compound & symmetry & theory & shear modulus [GPa] \\
\hline
AlNaPt2 & P4/mmm, #123 & ML-r²SCAN+rVV10 & 53 \\